Estimates for ideal, clean interfaces

Cu (001)/NbN (110) (rock salt type) stack by ML-predicted r²SCAN+rVV10 (remark: this method has passed no lab check, and failed one on pairs that react) => work of separation 2.97 J/m²
tetragonal Zr2Ni (110)/hexagonal Be (0001) by ML-predicted r²SCAN+rVV10 => work of separation 3.34 J/m²